compound & space group & system & theory & remark & result \\
\hline
ErSi/GaN(000$\bar{1}$) Schottky junction & - & - & ML-DFT-r2SCAN & - & areal energy density of the interface 0.44 J/m^2 \\
BaYZrN3 & R-3 & - & ML-DFT-r2SCAN & - & conduction-band effective mass 0.39 m_e \\
CuPb(SO3)2 & C2/m & at 300 K & ML-DFT-r2SCAN & - & lattice contribution to thermal conductivity in the isotopically pure limit 1.28 W/(m K) \\
Sr6PdBi2 & P-62m & (10-10) surface & ML-r²SCAN+rVV10 & - & workfunction 2.50 eV \\
EuThF$_{6}$ & Cmme & substitutional sulfur impurity at the fluorine site & ML-DFT-HSE06 & further charges may be stable & trap level E$_{t}$ − E$_{v}$ (1+/0) 0.96 eV \\
K$_{2}$LaSb$_{4}$O$_{12}$Cl & R$\bar{3}$ & - & ML-r²SCAN+rVV10 & - & conduction-band effective mass 0.50 m_e \\
VFeZn$_{2}$ & P$\bar{4}$ & - & ML-DFT-r2SCAN & - & bare plasma frequency ω$_{pl}$ 2.66 eV \\
Ca$_{9}$Ge$_{3}$Te$_{8}$S$_{4}$ & P1 & - & ML-DFT-r2SCAN & - & bulk modulus B 38.7 GPa \\
β-Al$_{0.25}$In$_{0.25}$Ga$_{1.5}$O$_{3}$/β-Ga$_{0.75}$Al$_{1.25}$O$_{3}$ (substrate: β-Al$_{0.5}$In$_{0.25}$Ga$_{1.25}$O$_{3}$(010)) & - & - & an ML model of a dielectric-dependent hybrid+SOC & this method failed a lab check & conduction band offset E$_{c}$(β-Al$_{1.25}$Ga$_{0.75}$O$_{3}$) − E$_{c}$(β-Al$_{0.25}$In$_{0.25}$Ga$_{1.5}$O$_{3}$) 1.26 eV \\
Cs$_{2}$VTe$_{2}$Se & C2/m & cesium interstitial & ML-r²SCAN+rVV10 with HSE06 band edges & further charges may be stable & trap level E$_{t}$ − E$_{v}$ (1+/0) 1.29 eV \\
In$_{0.75}$Ga$_{0.25}$As$_{0.8125}$Sb$_{0.1875}$/InP (substrate: InP(001)) & - & - & ML-HSE06+SOC & this method failed a lab check & conduction band offset E$_{c}$(InP) − E$_{c}$(In$_{0.75}$Ga$_{0.25}$As$_{0.8125}$Sb$_{0.1875}$) 0.38 eV \\
PbF$_{2}$(110)/Mg$_{2}$Si(111) stack & - & - & ML-r²SCAN+rVV10 & this method failed a lab check & ideal work of separation 1.13 J/m^2 \\
I-42d CuAlSe2(110) on P21/c La2SiO5(010) & - & - & ML-r²SCAN+rVV10 & this method failed a lab check & ideal work of separation 0.96 J/m^2 \\
NaTaO3/K0.5Ag0.5Ta0.75Sb0.25O3 on K0.5Ag0.5Ta0.75Sb0.25O3(001) & - & - & an ML model of a dielectric-dependent hybrid+SOC & this method failed a lab check & valence band offset E$_{v}$(NaTaO$_{3}$) − E$_{v}$(K$_{0.5}$Ag$_{0.5}$Ta$_{0.75}$Sb$_{0.25}$O$_{3}$) -0.10 eV \\
Ti$_{2}$TcNiW$_{4}$(001) & Pmm2 & - & ML-DFT-r2SCAN & - & surface formation energy 2.84 J/m^2 \\
α-Cr & - & single cobalt impurity atom & ML-DFT-r2SCAN & - & E$_{sol}$ relative to the pure solute element 0.55 eV \\
Al3BrF7 & P42/mmc & - & ML-r²SCAN+U & - & bulk modulus B 108 GPa \\
LuSn$_{2}$O$_{4}$ & C2/c & - & ML-r²SCAN and PBEsol+U & - & static dielectric constant ε$_{0}$ 15.1 \\
CaGa$_{2}$O$_{4}$(001) & Pnma & - & ML-DFT-r2SCAN & - & ionization potential 4.98 eV \\
amorphous Nb69La31 oxide & - & - & ML-r²SCAN+rVV10 & a learned potential made the glass & formation energy per atom -3.17 eV atom⁻¹ \\
Sn$_{3}$N$_{4}$ & P$\bar{4}$3m & - & ML-DFT-r2SCAN & - & r2SCAN electronic dielectric constant 7.54 \\
amorphous SiO$_{2}$/HfO$_{2}$ interface modified by an oxide layer of 75 at.% Ag and 25 at.% Ta on a cation basis & - & - & ML-DFT-r2SCAN & a learned potential made the glass; this method failed a lab check; the HfO2 is largely crystalline & threshold voltage shift -0.857 V \\
In0.5Ga0.5As0.0625Sb0.9375/In0.1875Al0.8125As on In0.875Al0.125As(110) & - & - & ML-HSE06+SOC & this method failed a lab check & valence band offset E$_{v}$(In$_{0.5}$Ga$_{0.5}$As$_{0.0625}$Sb$_{0.9375}$) − E$_{v}$(In$_{0.1875}$Al$_{0.8125}$As) 1.12 eV \\
K$_{3}$Sc(PO$_{4}$)$_{2}$ & P$\bar{3}$m1 & neutral potassium-site vacancy, K-rich & ML-DFT-r2SCAN & - & E$_{form}$ 5.12 eV \\